Machine-learning estimates for known or invented materials (not calculations)

compound  symmetry  functional  result
Pt-terminated PtCoO2(0001) with a Pd(111) overlayer  -  ML-r²SCAN+rVV10  spacing 2.3 Å
La3Mn3Sc2  Pmmm  ML-r2SCAN  lowest plasmon 11 eV